Calculated results with some random noise added

compound, space group, case, theory, remark, result
baddeleyite-type HfO2, -, Ca–Ti defect pair (Ca_Hf–Ti_Hf), approximate HSE06, the host may rearrange around Ca_Hf–Ti_Hf(+2); the host may rearrange around Ca_Hf(0), binding energy (positive if they attract) (Ca_Hf(0) + Ti_Hf(+1) + h⁺ → Ca_Hf–Ti_Hf(+2)) 1.03 eV
HfZrO4, Pc, "La–Ta defect pair (La_Zr–Ta_Hf), compositionally ordered alloy", approximate HSE06, -, binding energy (positive if they attract) (La_Zr(-1) + Ta_Hf(+1) → La_Zr–Ta_Hf(0)) 0.39 eV